Q: What does ML-r2SCAN+rVV10 give for a-Al0.64La0.3Si0.06O1.094N0.291 (remark: a learned potential made the glass)?
A: The density is 4.33 g/cm³.

Task: estimate the ML-DFT-r2SCAN result for the Zr3Pb/a-HfO2 interface (remark: a learned potential made the glass; this method failed a lab check).
Answer: effective work function 3.53 eV

Q: What does ML-DFT-r2SCAN give for YThN2 [P4/mmm]?
A: The phonon-limited resistivity at 300 K is 14.3 μΩ cm.

Task: estimate the ML-DFT-r2SCAN result for LaNi on amorphous ZrO2 with 4.5 O/nm² between them (remark: a learned potential made the glass).
Answer: unrelaxed work of separation 3.73 J/m²